Estimates for ideal, clean interfaces

[estimated r²SCAN+rVV10] Pbcn W2C(101) on P63/mmc Sc2O2S(0001) (remark: this method failed a lab check: work of separation): work of interfacial separation = 1.89 J m⁻²
[estimated r²SCAN+rVV10] CsCl-type HoHg (100)/orthorhombic Zr3AlN (010) interface: work of interfacial separation = 3.19 J m⁻²
[estimated r²SCAN+rVV10] rhombohedral PdCoO2 (0001)/orthorhombic V2C (110) interface: work of interfacial separation = 5.73 J m⁻²
[estimated r²SCAN+rVV10] Cmcm Hf3AlN(001) on P63/mmc AuSn(0001): work of interfacial separation = 2.99 J m⁻²
[estimated r²SCAN+rVV10] hexagonal CrSb (0001)/rhombohedral RbLaO2 (0001) interface (remark: this method failed a lab check: work of separation): work of interfacial separation = 0.42 J m⁻²
[estimated r²SCAN+rVV10] rhombohedral MoB2 (10-14)/trigonal Hf2N2S (0001) interface (remark: this method failed a lab check: work of separation): work of interfacial separation = 2 J m⁻²
[estimated r²SCAN+rVV10] Pm-3m RuAl(110) on F-43m AlAs(110) (remark: this method failed a lab check: work of separation): work of interfacial separation = 2.29 J m⁻²
[estimated r²SCAN+rVV10] cubic YIr2 (111)/cubic YH2 (111) interface: work of interfacial separation = 2.36 J m⁻²
[estimated r²SCAN+rVV10] tetragonal Sr4As2O (001)/rhombohedral KPrTe2 (10-14) interface: work of interfacial separation = 0.82 J m⁻²
[estimated r²SCAN+rVV10] cubic HoTe (100)/cubic AuZn (110) interface: work of interfacial separation = 1.44 J m⁻²
[estimated r²SCAN+rVV10] γ-Sr2GeSe4 (010)/half-Heusler NbFeSb (110) interface: work of interfacial separation = 1.38 J m⁻²
[estimated r²SCAN+rVV10] tetragonal Ga2AsP (100) [zincblende (110)]/monoclinic PbTi3O7 (100) interface: work of interfacial separation = 0.93 J m⁻²